Surrogate-model predictions

According to surrogate r2SCAN+rVV10, a Ti₃InN(111)/NaBr(110) stack (remark: this method failed a lab check: work of separation) has an interfacial work of separation of 0.66 J/m2.
According to surrogate r2SCAN+rVV10, C2/m Nb2Se(001) on Pm-3m NdCd(100) has an interfacial work of separation of 1.91 J/m2.
According to surrogate r2SCAN+rVV10, a CdBr₂(0001)/GaP(111)B stack has an interfacial work of separation of 0.27 J/m2.
At the surrogate r2SCAN+rVV10 level, a TiRe(110)/TiSi₂(111) (Fddd) stack shows an interfacial work of separation of 4.11 J/m2.
According to surrogate r2SCAN+rVV10, a Ni₃Ge(111)/Mg₂Si(111) stack (remark: this method failed a lab check: work of separation) has an interfacial work of separation of 1.92 J/m2.
According to surrogate r2SCAN+rVV10, I4/mmm Pa(110) on P212121 BaGeO3(001) (remark: this method failed a lab check: work of separation) has an interfacial work of separation of 1.38 J/m2.
According to surrogate r2SCAN+rVV10, an Au(110)/BaMoO₃(100) stack has an interfacial work of separation of 1.53 J/m2.
At the surrogate r2SCAN+rVV10 level, a HfO₂(010) (Pbca)/RuAl₂(101) stack shows an interfacial work of separation of 2.07 J/m2.
At the surrogate r2SCAN+rVV10 level, a Rh(111)/LaPt₂(111) stack shows an interfacial work of separation of 4.07 J/m2.
According to surrogate r2SCAN+rVV10, an Ir₂Si(001)/Ho₂O₂Se(0001) stack (remark: this method failed a lab check: work of separation) has an interfacial work of separation of 1.47 J/m2.
At the surrogate r2SCAN+rVV10 level, a SrBi₂O₄(100)/SiO₂(100) (I4̄2d) stack shows an interfacial work of separation of 0.81 J/m2.
According to surrogate r2SCAN+rVV10, a Re(0001)/CaGeN₂(110) stack (remark: this method failed a lab check: work of separation) has an interfacial work of separation of 2.43 J/m2.
According to surrogate r2SCAN+rVV10, a PdGa(110)/SrCN₂(011̄2) stack (remark: this method failed a lab check: work of separation) has an interfacial work of separation of 0.76 J/m2.
At the surrogate r2SCAN+rVV10 level, a Co₂B(101)/AuSn₄(001) stack shows an interfacial work of separation of 2.6 J/m2.
At the surrogate r2SCAN+rVV10 level, Fe(110) on Ti-ended Ti3AlC2(0001) (312 MAX structure) (remark: this method has passed no lab check, and failed one on pairs that react) shows an interfacial work of separation of 4.66 J/m2.
According to surrogate r2SCAN+rVV10, a Hf(0001)/TiRu(110) stack has an interfacial work of separation of 4.72 J/m2.
According to surrogate r2SCAN+rVV10, a RbCl(100)/monoclinic HfO₂(111̄) stack has an interfacial work of separation of 0.48 J/m2.
At the surrogate r2SCAN+rVV10 level, a Co₂MnSi(111)/Ta₅B₆(010) stack shows an interfacial work of separation of 5.33 J/m2.
According to surrogate r2SCAN+rVV10, a NbSe₃(001)/Pd(100) stack has an interfacial work of separation of 1.95 J/m2.
At the surrogate r2SCAN+rVV10 level, P-6m2 MoP(10-10) on P63/mmc Hf(10-10) shows an interfacial work of separation of 4.39 J/m2.
According to surrogate r2SCAN+rVV10, an Au(110)/ThNi₂(101̄1) stack has an interfacial work of separation of 3.02 J/m2.
At the surrogate r2SCAN+rVV10 level, an YGe₃(010)/TaN(112̄0) (P6̄2m) stack shows an interfacial work of separation of 2.86 J/m2.
According to surrogate r2SCAN+rVV10, a Fe₃Al₂Si₄(010)/Mo₅Si₃(101) stack has an interfacial work of separation of 3.76 J/m2.
According to surrogate r2SCAN+rVV10, a Pb(110)/Nb₃Si(100) stack has an interfacial work of separation of 2.26 J/m2.